Properties predicted by machine learning

According to ML-r2SCAN + spin-orbit coupling, C$_{14}$H$_{14}$Cl$_2$N$_4$Pb [P2/c, #13] has a linear spin-splitting coefficient of the conduction band of 0.0000 eV Å.